Estimates, from a fitted model

For each compound: ML-estimated θ_D [K]; ML-estimated thermal conductivity [W m⁻¹ K⁻¹]; ML-estimated modulus of rigidity [GPa]
SrAl0.4P0.6Ge: 300 1.75 34.4
Im-3 SrPt4Al12: 370 19.6 58
BaCaNi: 150 8.4 8.6
Sb2CO: 190 5.3 13.7
NaCu4Se2.4S0.6: 210 1.45 17.2
Ca$_{2}$Ti$_{2}$Zn$_{2}$OF$_{2}$: 380 1.99 48.9
Ni4Sb9.5Si2.5: 260 18.4 42.8
Sr$_{3}$HfZnO$_{6}$: 400 1.52 63